Values estimated by a neural network for known or invented materials.

Pna21 ZnGeN2(100) on Fm-3m Cu(100), fit 4 was studied in ML-r²SCAN+rVV10 (remark: this method failed a lab check), where its work of interfacial separation equals 2.4 J/m². Within ML-HSE06 hybrid DFT, 53.6TiO2·34.6SiO2·11.7Y2O3 glass (remark: a learned potential made the glass) is found to have an estimated bandgap with tail states of 4.4 eV. Cu9Bi9S6O14 in I4/mmm, no. 139 was studied in ML-r²SCAN+rVV10, where its modulus of elasticity in shear equals 38 GPa. Co2MnSi in Cmcm, no. 63 was studied in ML-r2SCAN meta-GGA, where its intrinsic resistivity at 300 K equals 15 μΩ cm.